NiScON in P4/mmm was studied in ML-DFT-r2SCAN, where its electron band mass equals 0.84 m_e. W₂₆S₅₃ in I4mm was studied in ML-r2SCAN+rVV10, where its electron band mass equals 1.51 m_e. RbNaHfO₃ in P2₁/m was studied in ML-r2SCAN+rVV10, where its electron band mass equals 0.53 m_e. ScAlSi₂O₇ in P2₁/c was studied in ML-DFT-r2SCAN, where its electron band mass equals 10.8 m_e. Within ML-DFT-r2SCAN, Y₂AsH₃ in C2/m is found to have an electron band mass of 0.43 m_e. RaLa₂SnO₅ in Immm was studied in ML-r2SCAN+U, where its electron band mass equals 0.71 m_e. BeGa₂SiP₄ in I4̄ was studied in ML-r2SCAN+rVV10, where its electron band mass equals 0.37 m_e. Within ML-r2SCAN, without spin-orbit coupling, over all directions, TlGaSi₂O₆ in P4₂/mmc is found to have an electron band mass of 0.78 m_e. Within ML-r2SCAN+U, WP2O7 in Pa-3 is found to have an electron band mass of 2.9 m_e. GaSnTaO₆ in P4₂nm was studied in ML-r2SCAN+rVV10, where its electron band mass equals 0.76 m_e. Ti₄V₆Cr₃P₆S₁₈O₂₄ in P1̄ was studied in ML-r2SCAN+U, where its electron band mass equals 16.6 m_e. Within ML-DFT-r2SCAN, SrThS₃ in Pmc2₁ is found to have an electron band mass of 0.77 m_e. GaBiSb₂MoWO₁₄ in P1̄ was studied in ML-DFT-r2SCAN, where its electron band mass equals 1.52 m_e. Within ML-r2SCAN+rVV10, without spin-orbit coupling, over all directions, Mg₅SeS₄ in I4/mmm is found to have an electron band mass of 0.37 m_e. Within ML-r2SCAN+U+rVV10, CsK₂MnCl₅ in I4/mcm is found to have an electron band mass of 5.4 m_e. Within ML-DFT-r2SCAN, Ag₂PdF₆ in P4₂/mnm is found to have an electron band mass of 2.09 m_e.